Surrogate-model predictions

Formula  Space group  Case  Theory  Remark  Result
monoclinic HfO2  -  Na on Hf's site next to Sr on Hf's site  ML-estimated HSE06  shallow levels aren't counted  energy of the -1/-3 transition above the valence band top 1.6 eV
zircon-type ZrSiO4  -  C_O-Mg_Si complex  ML-estimated HSE06  -  energy released by the reaction C_O(+4) + Mg_Si(-1) → C_O–Mg_Si(+3) 5.17 eV
theta-Al2O3  -  La on Al's site next to Sb on Al's site  ML-predicted HSE06  -  complex binding energy with E_F at the valence band's top -0.56 eV
low quartz (SiO2)  -  extra Na atom between lattice sites and P occupying one O site on neighbouring sites  ML-predicted HSE06  shallow levels aren't counted  +2/+1 level, VBM-referenced 1.65 eV
MgO  Fm-3m  Sn interstitial [0], rock-salt  estimated HSE06  -  kinetic barrier to long-range diffusion 0.85 eV
wurtzite AlN  -  As in place of one N atom paired with Li in place of one Al atom  ML-predicted HSE06  -  binding energy evaluated at the valence band's top 5.48 eV
hafnon (HfSiO4)  -  complex of silver on the hafnium site and nickel in place of one silicon atom  estimated HSE06  -  binding energy for Ag_Hf(0) + Ni_Si(0) → Ag_Hf–Ni_Si(0) 1.06 eV
fluorite CeO2  -  V_Ce-V_O pair  ML-HSE06  shallow levels aren't counted  ε(0/-2) measured down from the conduction band edge 2.22 eV
Ni  Fm-3m  Br_Ni–V_Ni pair, fcc  ML-estimated r2SCAN  -  energy barrier for diffusion (excluding formation) 1.18 eV
In0.5Ga0.5As, with In and Ga in alternate (001) planes (the real alloy is mostly random)  -  nearest-neighbour configuration of the Zn-on-Ga substitution and one Al atom in place of a host Ga atom  surrogate HSE06  -  reaction energy gain for Al_Ga(0) + Zn_Ga(-1) → Al_Ga–Zn_Ga(-1) -0.02 eV
GaN  -  F_N–V_N complex in charge state +1, wurtzite  surrogate r2SCAN  -  diffusion barrier 3.98 eV
bixbyite In2O3  -  Fe interstitial immediately neighbouring the Hf-on-In substitution  ML-HSE06  -  binding energy of the neutral pair 0.01 eV